{"compound": "monoclinic BiTi2O5 (bismuth titanium oxide)", "space_group": "C2/m", "system": "Bi and Ti on each other's sites, charge: 0", "method": "ML-r²SCAN+U", "total energy change on exchanging the positions of two nearby atoms [eV]": 2.09}
{"compound": "TiSiO4", "space_group": "Cmmm", "system": "Si and Ti on each other's sites, charge: 0", "method": "ML-r²SCAN", "total energy change on exchanging the positions of two nearby atoms [eV]": 0.26}
{"compound": "hexagonal Zr2InSe (zirconium indium selenide)", "space_group": "P63/mmc", "system": "In and Zr on each other's sites, charge: 0", "method": "ML-r²SCAN", "total energy change on exchanging the positions of two nearby atoms [eV]": 2.60}
{"compound": "MoPt2", "space_group": "P2/m", "system": "Pt and Mo on each other's sites, charge: 0", "method": "ML-r²SCAN", "total energy change on exchanging the positions of two nearby atoms [eV]": 1.40}